Estimates, from a fitted model

For each compound: ML-estimated photoelectric work function [eV]; ML-estimated melting point T_m [K]; ML-estimated room-temperature thermal conductivity [W/(m K)]; ML-estimated Debye θ [kelvin]; ML-estimated volume per atom [Å³ per atom]
Li10Hg2Sb4S13 = 4.99 906 0.72 230 20.9
Cu7Ge = 4.66 1159 80 340 12.16
SnAs2Se4 = 5.34 780 0.9 210 24.5
BaSrSiS4 = 4.24 1584 1.0 250 25.4
RuB1.8Si0.2 = 5.30 2015 32 670 9.28
RbTbZnSe3 = 3.86 1448 1.1 190 28.5
CoAsO4 = 6.64 1136 7.2 410 11.75
R-3m Hg(AlTe2)2 = 5.28 1130 1.1 180 31.3
Cs2Sn2SeS4 = 4.36 923 0.60 150 32.4
La7Si39 = 4.14 1272 4.8 450 20.3
Nb2SnTe4 = 4.49 1403 1.2 200 27.4
Ti0.9Cr0.1V3O8 = 5.23 1717 2.7 550 11.42
NiRh2 = 5.18 1776 80 460 12.96
BaAgSF = 4.64 1392 1.3 250 21.0
Ga0.06Be0.94 = 4.74 1578 80 1100 8.61
La0.15Sr0.85B6 = 2.82 2750 17 810 10.57